compound	symmetry	system	theory	heat-capacity-weighted mean anharmonic linewidth relative to frequency (%)
BaMnV2O7	P2_1/c, No. 14	T = 300 K	ML-r²SCAN+U	3.68
AlTaO4	C2/m	at 300 K	ML-r2SCAN	1.24
orthorhombic perovskite HoGaO3	-	T = 300 K	ML-r2SCAN	2.24
Co2Mn3O8	C2/m, No. 12	T = 300 K	ML-r²SCAN+U	1.00
AcAgOSe	P4/nmm	at 300 K	ML-r2SCAN	5.65
Sr3Ca9Sn4Te3S	C222, No. 21	T = 300 K	ML-r²SCAN+rVV10	2.15
PrScS3	Pnma, No. 62	T = 300 K	ML-r2SCAN	2.09
Tb2HfS5	Pbam, No. 55	T = 300 K	ML-r2SCAN	1.70
MgBeO2	Pna2_1, No. 33	T = 300 K	ML-r2SCAN	0.76
H14C7N3O3	P1, No. 1	T = 300 K	ML-r2SCAN	5.53
Ra6Te2Se3S	C2/m	at 300 K	ML-r²SCAN+rVV10	1.83
Ca3GaP3	Pnma, No. 62	T = 300 K	ML-r2SCAN	1.61
C9H16B9NO	Ibam	at 300 K	ML-r²SCAN+rVV10	2.74
Sr3Ga3Ge2SbO14	P321	at 300 K	ML-r2SCAN	2.95
MnGeO4	I-4m2, No. 119	T = 300 K	ML-r²SCAN+U	0.98
Zn2NiTa2O8	C2/c	at 300 K	ML-r²SCAN+U	2.11
RbV(HPO3)2	Cmc21	at 300 K	ML-r²SCAN+U	4.40
K5NbO5	Pbcm, No. 57	T = 300 K	ML-r²SCAN+U	5.03
Ba5GeS6	C2/m, No. 12	T = 300 K	ML-r2SCAN	7.57
ScAs3O9	Cc, No. 9	T = 300 K	ML-r2SCAN	2.88
VOF3	P2_1/c, No. 14	T = 300 K	ML-r²SCAN+U	3.53
La3KO6	P2/m, No. 10	T = 300 K	ML-r2SCAN	5.15
CaCr2O3(O2)	Pmmn, No. 59	T = 300 K	ML-r²SCAN+U	1.62
Sn3Sb4	P-43m, No. 215	T = 300 K	ML-r2SCAN	0.70
AgMgAlS3	P4/nmm, No. 129	T = 300 K	ML-r2SCAN	6.04
Y4N2S3	C2/m, No. 12	T = 300 K	ML-r²SCAN+rVV10	1.00
MnZrO4	P2/c, No. 13	T = 300 K	ML-r²SCAN+U	2.06
Hf3Mn3GaBi4Te16	P2_1/m, No. 11	T = 300 K	ML-r²SCAN+rVV10	3.14
Ac3SbO3	C2/m, No. 12	T = 300 K	ML-r2SCAN	2.86
Sr9GaAgS7O4	P-1	at 300 K	ML-r2SCAN	3.72
BaCu3InS4	Ama2, No. 40	T = 300 K	ML-r²SCAN+rVV10	4.99
SnTe2O5	Pbcn	at 300 K	ML-r²SCAN+U	4.43